Surrogate-model predictions

formula & symmetry & system & method & migration barrier [eV] \\
\hline
4H-silicon carbide & P6$_{3}$mc & $\mathrm{Co_{i}}$ diffusion, q=0 & ML-predicted r²SCAN & 1.5 \\